BiTe2 (space group C2/m)
functional: ML-r2SCAN+rVV10
widest phonon gap: 18 cm-1

SrB6 (space group Pca21)
functional: ML-r2SCAN
widest phonon gap: 46 cm-1

B6TiO12 (space group P6122)
functional: ML-r2SCAN
widest phonon gap: 171 cm-1

Ga2Li2STe3 (space group C2)
functional: ML-r2SCAN+rVV10
widest phonon gap: 56 cm-1

CaGd2IrO6 (space group P21/c)
functional: ML-r2SCAN
widest phonon gap: 20 cm-1

KSe2Y (space group R-3m)
functional: ML-r2SCAN
widest phonon gap: 0 cm-1

GeMgNi (space group P4/nmm)
functional: ML-r2SCAN
widest phonon gap: 4 cm-1

Ag2AlBe4GaTe8 (space group P21212)
functional: ML-r2SCAN+rVV10
widest phonon gap: 135 cm-1

Cs4I6Sn (space group Pbam)
functional: ML-r2SCAN+rVV10
widest phonon gap: 6 cm-1

AmLiO3Rb (space group Cmcm)
functional: ML-r2SCAN
widest phonon gap: 22 cm-1

SrAl2TiO3N2 (space group C2/c)
functional: ML-r2SCAN
widest phonon gap: 0 cm-1

CrIn2Li4O14Sc4 (space group P1)
functional: ML-r2SCAN
widest phonon gap: 6 cm-1

Ba3MnSi2O9 (space group P-3m1)
functional: ML-r2SCAN+U
widest phonon gap: 53 cm-1

LiAlTe2 (space group Pna21)
functional: ML-r2SCAN
widest phonon gap: 91 cm-1

PtSSi (space group P213)
functional: ML-r2SCAN
widest phonon gap: 87 cm-1

BaCo2S8V2 (space group I41/acd)
functional: ML-r2SCAN+U
widest phonon gap: 89 cm-1

CoF12FeLa2 (space group R-3)
functional: ML-r2SCAN
widest phonon gap: 31 cm-1

BaF6Te (space group P21/m)
functional: ML-r2SCAN
widest phonon gap: 35 cm-1

As2Ca2O7 (space group Imma)
functional: ML-r2SCAN
widest phonon gap: 14 cm-1

Ge2O8ScTa (space group I-4m2)
functional: ML-r2SCAN
widest phonon gap: 124 cm-1

HgMg4NbO7 (space group Pnma)
functional: ML-r2SCAN
widest phonon gap: 9 cm-1

FeMnS2 (space group P-4m2)
functional: ML-r2SCAN+rVV10
widest phonon gap: 28 cm-1

Sr2IrIn3O8 (space group P-62m)
functional: ML-r2SCAN
widest phonon gap: 16 cm-1

B3BeTa4 (space group Amm2)
functional: ML-r2SCAN
widest phonon gap: 192 cm-1

RhSi (space group Pm-3m)
functional: ML-r2SCAN
widest phonon gap: 6 cm-1

Cu2MgHfSe3S (space group Cm)
functional: ML-r2SCAN
widest phonon gap: 33 cm-1

BaNi2O3 (space group Immm)
functional: ML-r2SCAN
widest phonon gap: 0 cm-1

AlN3Sr3 (space group P63/m)
functional: ML-r2SCAN
widest phonon gap: 114 cm-1

HfN4Sr4 (space group Pnma)
functional: ML-r2SCAN
widest phonon gap: 77 cm-1

SnTi2O6 (space group C2/c)
functional: ML-r2SCAN
widest phonon gap: 0 cm-1

Cr2LaO6 (space group P-31m)
functional: ML-r2SCAN
widest phonon gap: 26 cm-1

Al2F9Ga (space group P321)
functional: ML-r2SCAN
widest phonon gap: 15 cm-1